| Formula | Symmetry | Theory | c-axis hole mass mh,c [mₑ] |
|---|---|---|---|
| Nd2BaB8O16 | P2_1/c, monoclinic | ML-r²SCAN | 6.7 |
| Zn3Cd5Hg2Se4S6 | Pmn21 | ML-r²SCAN | 3.2 |
| KUCl4 | C2/c | ML-r2SCAN+U | 1.71 |
| Cs3(CO3)Cl | R-3c, rhombohedral | ML-r2SCAN+rVV10 | 15.8 |
| Ca2ZnSb2 | Pnma | ML-r2SCAN+rVV10 | 0.48 |
| Ba3PbF8 | I4/mmm, tetragonal | ML-r²SCAN | 4.7 |
| YScTe3 | R-3, rhombohedral | ML-r2SCAN+rVV10 | 0.34 |
| EuTmCu2O5 | Cc, monoclinic | ML-r²SCAN | 4.4 |